compound & functional & ΔG_seg at grain boundaries [eV] \\
\hline
As in Mo at 600 K & ML-r²SCAN & -1.23 \\
Zn in Au at 600 K & ML-r²SCAN & -0.19 \\
Ti(As) alloy at 550 K & ML-r²SCAN & -0.47 \\
Pt(Ca) alloy at 400 K & ML-r²SCAN & -0.92 \\